Estimated by a model fitted to DFT

Calculations on a complex of a Nb-on-Ga substitution and an interstitial vanadium atom in β-gallium sesquioxide (C2/m) with ML-predicted HSE06 hybrid DFT (remark: shallow levels aren't counted) yield a trap level Et − Ev (+/0) of 3.88 eV.
With estimated HSE06, we obtain for interstitial Na directly beside Se occupying one Si site in silicon (remark: shallow levels aren't counted) a +1/0 ionization level above the VBM of 1.06 eV.
With ML-HSE06, we obtain for interstitial vanadium next to interstitial N in alpha-Al2O3 (R-3c, rhombohedral) (remark: shallow levels aren't counted) a transition level above valence band (+1/0) of 4.86 eV.
Calculations on a complex of the Fe_i defect and a single Ba atom replacing Hf at nearest-neighbour separation in monoclinic HfO2 with ML-estimated HSE06 (remark: shallow levels aren't counted) yield a position of the +1/0 level above the VBM of 2.42 eV.
With ML-predicted HSE06, we obtain for a single N atom replacing Si as a nearest neighbour of one B atom in place of a host C atom in 4H-SiC (remark: shallow levels aren't counted) a transition level above valence band (0/-1) of 2.71 eV.
Calculations on Re replacing a Zr atom beside a Ga atom occupying a Zr site in HfZrO4 (Pc) (an ordered alloy) with surrogate HSE06 (remark: shallow levels aren't counted) yield a +3/+2 level, VBM-referenced of 0.42 eV.
With ML-HSE06, we obtain for substitutional Sr on the Ga sublattice next to interstitial F in hexagonal GaN (remark: shallow levels aren't counted) a thermodynamic charge transition level (+2/+1) from the valence band of 0 eV.
With ML-estimated HSE06, we obtain for substitutional Nb on the Al site next to As occupying one N site in wurtzite AlN (remark: shallow levels aren't counted) a transition level above valence band (+4/+2) of 0.1 eV.